This document contains no calculations or measurements, only machine-learned estimates of what each named method would give. Some random noise has been added.

We report the ML-estimated HSE06 E_bind for neutral defects (positive = bound) for a defect pair of an interstitial vanadium atom and Se on a lattice site in Si as 0.54 eV.
If ML-estimated HSE06 is used for Sb at a substitutional site paired with Co at a substitutional site in diamond-cubic germanium, the resulting pair binding energy for neutral defects (positive means attraction) is 1.83 eV.
Question: For Ba on Si's site next to Co on Ge's site in zinc-blende SiGe (F-43m, an ordered alloy), what is the binding energy (positive if they attract) (between neutral defects) in ML-estimated HSE06? Answer: 1.8 eV.
If ML-estimated HSE06 is used for the vanadium interstitial bound to a vacancy whose nearest neighbours include one As in Ge (germanium), the resulting incremental binding energy (separate cluster and interstitial minus the combined complex, all neutral) is 3.5 eV.
The short answer is that the ML-estimated HSE06 pairing energy (neutral defects, energy cost of separating the pair) for a pair made of a Nb substitutional and interstitial Hf in diamond-cubic germanium is 1.53 eV.
When a pair made of a Mn atom occupying a Si lattice site and a S atom occupying a Ge lattice site in zinc-blende SiGe (an ordered alloy) is treated with ML-estimated HSE06, the pairing energy for neutral defects (energy released on pairing) is about 2.3 eV.
The short answer is that the ML-estimated HSE06 overall cluster binding energy (all species neutral, positive when more stable than the fully separated parts) for the SeAlV cluster in diamond cubic elemental silicon is 4.2 eV.
Note that the ML-estimated HSE06 binding energy (positive if they attract) (between neutral defects) for Nb in an interstitial position neighboring vanadium in an interstitial position in silicon-I is 1.2 eV.
The ML-estimated HSE06 number for the binding energy (positive if they attract) (between neutral defects) of a pair made of Re at the Ge position and a H interstitial in zinc-blende SiGe (F-43m, cubic, an ordered alloy) is about 2.2 eV.
ML-estimated HSE06 | As on Ge's site next to Mo on Ge's site in diamond-cubic Ge (Fd-3m) | binding energy of the complex (neutral defects, isolated defects minus complex) | 1.5 eV
Applied to the complex formed when an extra molybdenum atom between lattice sites joins a vacancy whose nearest neighbours include four Te in diamond cubic Si (Fd-3m), ML-estimated HSE06 gives the attachment energy (one extra neutral interstitial joining a neutral cluster, positive if bound) as 0.7 eV.
Result for Si containing an interstitial zirconium atom attached to the dopant-decorated vacancy SbV, ML-estimated HSE06 level, attachment energy (one extra neutral interstitial joining a neutral cluster, positive if bound): 3.20 eV.
With the ML-estimated HSE06 functional, the E_b (positive means attraction) for neutral defects for substitutional B on the Si site paired with substitutional Cd on the Ge site in zinc-blende Si0.5Ge0.5 (alloy with ordered site occupancy) works out to 0.7 eV.
ML-estimated HSE06 puts the binding energy Eb (positive = bound) for neutral pair from neutral constituents for a pair made of a Hf interstitial and an In substitutional in diamond-cubic Ge (Fd-3m, cubic) at 1.32 eV.
The ML-estimated HSE06 prediction for the binding energy (positive if they attract) (between neutral defects) of the Ag_i–O_i center in α-Ge is 0.4 eV.
